# Learned estimates of DFT results (not first-principles results)

We ran ML-r2SCAN with HSE06's shift on amorphous Sn58Mg18Zr13Zn11 oxide (remark: a learned potential made the glass; this method failed a lab check) and found that its estimated Tauc gap is 3.0 eV.
We ran ML-r2SCAN with HSE06's shift on amorphous aluminum hafnium silicon oxide (Hf/(Al+Hf+Si) = 0.36, Si/(Al+Hf+Si) = 0.18) (remark: a learned potential made the glass; this method failed a lab check) and found that its estimated Tauc gap is 5.9 eV.
We ran ML-r2SCAN with HSE06's shift on amorphous silicon aluminum phosphorus oxide (Al/(Si+Al+P) = 0.23, P/(Si+Al+P) = 0.13) (remark: a learned potential made the glass; this method failed a lab check) and found that its estimated Tauc gap is 7.1 eV.
When amorphous B49Si45La6 oxynitride with 45% N is calculated with ML-r2SCAN with HSE06's shift (remark: a learned potential made the glass; this method failed a lab check), the estimated Tauc gap is 5.0 eV.
When amorphous silicon strontium lanthanum oxide (Sr/(Si+Sr+La) = 0.19, La/(Si+Sr+La) = 0.08) is calculated with ML-r2SCAN with HSE06's shift (remark: a learned potential made the glass; this method failed a lab check), the estimated Tauc gap is 6.6 eV.
We ran ML-r2SCAN with HSE06's shift on amorphous S65Sr35 oxynitride with 37% N (remark: a learned potential made the glass; this method failed a lab check) and found that its estimated Tauc gap is 4.7 eV.
We ran ML-r2SCAN with HSE06's shift on amorphous aluminum hafnium oxide (Al₀.₉₇Hf₀.₀₃O₁.₅₁₅) (remark: a learned potential made the glass; this method failed a lab check) and found that its estimated Tauc gap is 5.7 eV.
We ran ML-r2SCAN with HSE06's shift on amorphous Te-S-Ge (27 at.% S and 24 at.% Ge, balance Te) (remark: a learned potential made the glass; this method failed a lab check) and found that its estimated Tauc gap is 0.8 eV.
We ran ML-r2SCAN with HSE06's shift on amorphous SiZrBaON (31.7 at.% Si, 4.9 at.% Zr, 4.5 at.% Ba, 20.6 at.% O and 38.2 at.% N) (remark: a learned potential made the glass; this method failed a lab check) and found that its estimated Tauc gap is 3.6 eV.
We ran ML-r2SCAN with HSE06's shift on amorphous aluminum hafnium titanium strontium oxide (Hf/(Al+Hf+Ti+Sr) = 0.3, Ti/(Al+Hf+Ti+Sr) = 0.28, Sr/(Al+Hf+Ti+Sr) = 0.1) (remark: a learned potential made the glass; this method failed a lab check) and found that its estimated Tauc gap is 4.4 eV.
We ran ML-r2SCAN with HSE06's shift on amorphous Hf-Ti-Si-O (cation ratio Hf:Ti:Si = 64:26:10) (remark: a learned potential made the glass; this method failed a lab check) and found that its estimated Tauc gap is 4.3 eV.
When amorphous silicon lanthanum boron tantalum oxide (La/(Si+La+B+Ta) = 0.17, B/(Si+La+B+Ta) = 0.13, Ta/(Si+La+B+Ta) = 0.04) is calculated with ML-r2SCAN with HSE06's shift (remark: a learned potential made the glass; this method failed a lab check), the estimated Tauc gap is 6.3 eV.
We ran ML-r2SCAN with HSE06's shift on amorphous Se-Ge-S (28 at.% Ge and 5 at.% S, balance Se) (remark: a learned potential made the glass; this method failed a lab check) and found that its estimated Tauc gap is 1.8 eV.
When amorphous W71Ge20Nb7Ga2 oxide is calculated with ML-r2SCAN with HSE06's shift (remark: a learned potential made the glass; this method failed a lab check), the estimated Tauc gap is 4.1 eV.
We ran ML-r2SCAN with HSE06's shift on amorphous As-Se-Sn-Te (26 at.% Se, 14 at.% Sn and 13 at.% Te, balance As) (remark: a learned potential made the glass; this method failed a lab check) and found that its estimated Tauc gap is 0.7 eV.
We ran ML-r2SCAN with HSE06's shift on amorphous silicon potassium boron oxide (K/(Si+K+B) = 0.3, B/(Si+K+B) = 0.17) (remark: a learned potential made the glass; this method failed a lab check) and found that its estimated Tauc gap is 6.4 eV.
We ran ML-r2SCAN with HSE06's shift on amorphous Al72La20Ge8 oxynitride with 16% N (remark: a learned potential made the glass; this method failed a lab check) and found that its estimated Tauc gap is 4.9 eV.
When amorphous B41Al35La24 oxynitride with 50% N is calculated with ML-r2SCAN with HSE06's shift (remark: a learned potential made the glass; this method failed a lab check), the estimated Tauc gap is 4.2 eV.
When amorphous Si56K40Co4 oxide is calculated with ML-r2SCAN with HSE06's shift (remark: a learned potential made the glass; this method failed a lab check), the estimated Tauc gap is 5.1 eV.
We ran ML-r2SCAN with HSE06's shift on amorphous Te-Ge-Sb-Se (30 at.% Ge, 23 at.% Sb and 8 at.% Se, balance Te) (remark: a learned potential made the glass; this method failed a lab check) and found that its estimated Tauc gap is 0.5 eV.
We ran ML-r2SCAN with HSE06's shift on amorphous Se-Ge-Sn (25 at.% Ge and 15 at.% Sn, balance Se) (remark: a learned potential made the glass; this method failed a lab check) and found that its estimated Tauc gap is 1.2 eV.
When amorphous Se-Te-Sb (8 at.% Te and 7 at.% Sb, balance Se) is calculated with ML-r2SCAN with HSE06's shift (remark: a learned potential made the glass; this method failed a lab check), the estimated Tauc gap is 1.2 eV.
We ran ML-r2SCAN with HSE06's shift on amorphous titanium boron aluminum phosphorus oxide (B/(Ti+B+Al+P) = 0.28, Al/(Ti+B+Al+P) = 0.09, P/(Ti+B+Al+P) = 0.08) (remark: a learned potential made the glass; this method failed a lab check) and found that its estimated Tauc gap is 4.2 eV.
We ran ML-r2SCAN with HSE06's shift on amorphous Sn-Ti-O (cation ratio Sn:Ti = 58:42) (remark: a learned potential made the glass; this method failed a lab check) and found that its estimated Tauc gap is 3.6 eV.
When amorphous lanthanum tellurium oxide (Te/(La+Te) = 0.37) is calculated with ML-r2SCAN with HSE06's shift (remark: a learned potential made the glass; this method failed a lab check), the estimated Tauc gap is 3.8 eV.
When amorphous Se60B36Al4 oxynitride with 45% N is calculated with ML-r2SCAN with HSE06's shift (remark: a learned potential made the glass; this method failed a lab check), the estimated Tauc gap is 3.1 eV.
When amorphous Te32Se68 is calculated with ML-r2SCAN with HSE06's shift (remark: a learned potential made the glass; this method failed a lab check), the estimated Tauc gap is 0.9 eV.
We ran ML-r2SCAN with HSE06's shift on amorphous titanium aluminum hafnium oxide (Al/(Ti+Al+Hf) = 0.29, Hf/(Ti+Al+Hf) = 0.27) (remark: a learned potential made the glass; this method failed a lab check) and found that its estimated Tauc gap is 4.2 eV.
When amorphous aluminum lutetium titanium oxide (Lu/(Al+Lu+Ti) = 0.37, Ti/(Al+Lu+Ti) = 0.05) is calculated with ML-r2SCAN with HSE06's shift (remark: a learned potential made the glass; this method failed a lab check), the estimated Tauc gap is 4.5 eV.
We ran ML-r2SCAN with HSE06's shift on amorphous Zr61La27Si12 oxide (remark: a learned potential made the glass; this method failed a lab check) and found that its estimated Tauc gap is 5.3 eV.
We ran ML-r2SCAN with HSE06's shift on amorphous W43In39Sn18 oxide (remark: a learned potential made the glass; this method failed a lab check) and found that its estimated Tauc gap is 3.8 eV.
We ran ML-r2SCAN with HSE06's shift on amorphous SiLaON (21.7 at.% Si, 17.7 at.% La, 41.8 at.% O and 18.8 at.% N) (remark: a learned potential made the glass; this method failed a lab check) and found that its estimated Tauc gap is 4.4 eV.